Within ML-HSE06, HgGeSbP in Cc, no. 9 is found to have an estimated band gap of 0.04 eV.

GdUTe<sub>6</sub> in Amm2, no. 38 was studied in ML-HSE06, where its estimated band gap equals 0.00 eV.

K<sub>3</sub>NbF<sub>8</sub> in I4/mmm, no. 139 was studied in ML-HSE06, where its estimated band gap equals 5.95 eV.

Cu8Se2S3O3 in R-3m was studied in ML-HSE06, where its estimated band gap equals 0.00 eV.

YCMgTiO<sub>6</sub> in P-1, no. 2 was studied in ML-HSE06, where its estimated band gap equals 2.91 eV.

Within ML-HSE06, C<sub>16</sub>H<sub>10</sub>ClNO<sub>2</sub> in P1, no. 1 is found to have an estimated band gap of 3.27 eV.

Sm<sub>2</sub>Ga<sub>3</sub>B<sub>3</sub>O<sub>12</sub> in P1, no. 1 was studied in ML-HSE06 (remark: 4f levels left out), where its estimated band gap equals 6.24 eV.

Within ML-HSE06, Zn<sub>5</sub>Se<sub>4</sub>S in I-4m2, no. 119 is found to have an estimated band gap of 2.56 eV.